Machine-learning estimates, not calculations

Crystal & Theory & Remark & Ideal work of separation [J m-2] \\
\hline
CuPd(110)/MoB2(10−14) (rhombohedral MoB2 type) interface & ML-r2SCAN+rVV10 & this method has passed no lab check, and failed one on pairs that react & 3.43 \\
P-3m1 Ti2O(01-11) on C2/m TaAs2(20-1) & ML-r2SCAN+rVV10 & - & 3.13 \\
TaAs2(20-1) [C2/m] on a BaMg2As2(10-11) [P-3m1] substrate & ML-r2SCAN+rVV10 & this method failed a lab check: work of separation & 0.82 \\
AgAlSe2(101) [I-42d] on a CuGaTe2(110) [I-42d] substrate & ML-r2SCAN+rVV10 & - & 0.31 \\
YAg(100) [Pm-3m] on a Pd7Se4(100) [P21212] substrate & ML-r2SCAN+rVV10 & - & 4.23 \\
ScPt3(111) [Pm-3m] on a MgAl2O4(111) [Fd-3m] substrate & ML-r2SCAN+rVV10 & this method failed a lab check: work of separation & 2.85 \\
Os(0001)/LaAlO3(11−20) (rhombohedral perovskite type) interface & ML-r2SCAN+rVV10 & this method failed a lab check: a work of adhesion's change between two substrates & 1.54 \\
TaAs(101) [I41md] on a HfO2(101) [P42/nmc] substrate & ML-r2SCAN+rVV10 & this method failed a lab check: work of separation & 1.44 \\